Estimates for ideal, clean interfaces

ML-estimated r2SCAN+rVV10 gives I4/mcm Hf$_{2}$Ge(211) on P2$_{1}$3 PdGa(110) an ideal work of separation (W$_{sep}$) of 2.89 J/m^2.